compound & space group & case & method & remark & result \\
\hline
OSe3 in bilayer form & - & - & ML-r2SCAN+rVV10 & this method failed a lab check & work of separation W_sep 0.289 J m-2 \\
Ru3Sr2Ba4 & Cmcm & - & ML-r2SCAN & - & average linear thermal expansivity at room temperature 17.0 10⁻⁶/K \\
Mn2Hf3Se5S3 & P1 & - & ML-r2SCAN and r2SCAN+rVV10 & - & clamped-ion dielectric permittivity ε(∞) 8.8 \\
ZrAuIn4 & Imm2 & - & ML-r2SCAN & - & incompressibility 82 GPa \\
amorphous 69HfO2·31GeO2 & - & - & ML-r2SCAN+rVV10 & a learned potential made the glass & gravimetric density 7.80 g/cc \\
CaPo & P63/mmc & (20-23) surface & ML-r2SCAN & - & surface energy γ 0.49 J m-2 \\
ZnScB & Cmcm & - & ML-r2SCAN & - & incompressibility 117 GPa \\
amorphous zirconia with a crystalline W3TaC4 metal gate & - & - & ML-r2SCAN & a learned potential made the glass & work per unit area to separate the interface without relaxation 1.93 J m-2 \\
amorphous alumina with a largely disordered Mg3Mo metal gate, with 7 interfacial O atoms per nm² & - & - & ML-r2SCAN & a learned potential made the glass; this method failed a lab check & effective metal work function 3.18 eV \\
amorphous Ge18As16Sb21Te45 & - & - & ML-r2SCAN+rVV10 & a learned potential made the glass & modulus of elasticity 24.3 GPa \\
Zn7Co16CuOs8 & Fm-3m & - & ML-r2SCAN & - & average linear thermal expansivity at room temperature 9.9 10⁻⁶/K \\
cobalt aluminide (110) in contact with tin dioxide (101) (rutile type) & - & - & ML-r2SCAN+rVV10 & this method failed a lab check & W_sep 2.64 J m-2 \\
H6OF4 & P-1 & - & ML-r2SCAN & - & conduction-band effective mass 0.63 m0 \\
CuCaBN (001) surface & P4/nmm & - & ML-RPBE & - & N adsorption energy (RPBE) 0.79 eV \\
MnTaTi & Imma & - & ML-r2SCAN & - & ħω_p 3.21 eV \\
W2Ta5C5 (110) surface & P21/c & - & ML-r2SCAN & - & surface energy γ 2.57 J m-2 \\
lanthanum dihydride on a 3C-SiC(001) substrate & - & - & ML-r2SCAN with HSE06 band edges & this method failed a lab check & Ec − EF at the interface 0.44 eV \\
Ru4Au2Ca3 & R3c & - & ML-r2SCAN & - & predicted band gap Eg 0.00 eV \\
Ni2Au2Sn & P4/mbm & - & ML-r2SCAN & - & incompressibility 148 GPa \\
Ba2ZnBi2(010)/titanium diantimonide (101) junction & - & - & ML-r2SCAN+rVV10 & this method failed a lab check & W_sep 0.88 J m-2 \\
Si0.875Sn0.125/Al0.5Ga0.5As0.5Sb0.5 interface grown on InP(001) & - & - & ML-HSE06+SOC & this method failed a lab check & Ec(Al0.5Ga0.5As0.5Sb0.5) - Ec(Si0.875Sn0.125) 0.85 eV \\
Ti7Fe8PbO28 & P1 & - & ML-r2SCAN & - & electronic contribution to the dielectric constant from r2SCAN 5.42 \\
Sn2Rh2Ba & P4/nmm & neutral tin-site vacancy (VSn), Sn-rich & ML-r2SCAN & - & defect formation energy 2.17 eV \\
PdCoO3 & R-3 & - & ML-r2SCAN+U & - & mh 5.3 m0 \\
Pd4Mo3Ni2Cr3 & P4/mmm & - & ML-r2SCAN & - & incompressibility 191 GPa \\
Os2SnZn3Ba3O13 & R-3 & - & ML-r2SCAN and HSE06 & - & low-frequency dielectric constant 20.0 \\
amorphous P53In20Ag17Y10 oxide & - & - & ML-r2SCAN+rVV10 & a learned potential made the glass & modulus of elasticity 62 GPa \\
Ba3Be8Al6Ge2N16 & P-3m1 & - & ML-HSE06 with spin-orbit coupling where it matters, over all directions & - & conduction-band effective mass 0.53 m0 \\
amorphous 33.1Nb2O5·22.9Al2O3·30.5GeO2·13.6Y2O3 & - & - & ML-r2SCAN+rVV10 & a learned potential made the glass & formation energy -2.90 eV atom⁻¹ \\
CoBO3 & R-3c & (10-14) surface & ML-r2SCAN & - & H adsorption energy (r2SCAN) -1.37 eV \\
amorphous Si15As20Te16S49 & - & - & ML-r2SCAN+D3 & a learned potential made the glass & formation energy -0.27 eV atom⁻¹ \\
SnPt (0001) surface & P63/mmc & - & ML-r2SCAN & - & vacuum work function 4.42 eV \\